Crystal	Symmetry	Case	Theory	Formation energy E$_f$ [eV]
Ca21Zn11Cd8Te19As14	C2	neutral Te vacancy, Te-rich	ML-r²SCAN	3.49
KAgSe (potassium silver selenide)	P4/nmm	V$_{\mathrm{Ag}}^{×}$ defect, Ag-rich regime	ML-r2SCAN+rVV10	0.40